Task: estimate the ML-r2SCAN+rVV10 result for a (001)-oriented surface of SnSiF6 (C2/c).
Answer: surface energy 0.32 J/m2

Task: estimate the ML-r2SCAN+rVV10 result for a-Ga28S44Te14Se14 (remark: a learned potential made the glass).
Answer: Young's modulus 28.3 GPa

Task: estimate the ML-HSE06 result for a strontium atom occupying a silver lattice site in Ag3BO3 (R-3c) (remark: further charges may be stable).
Answer: transition level above valence band (+1/0) 2.08 eV

Task: estimate the ML-HSE06, on the structure from r2SCAN+D4 result for ZnCoSb6IrSe2 (C2/c).
Answer: electronic permittivity in HSE06 18.6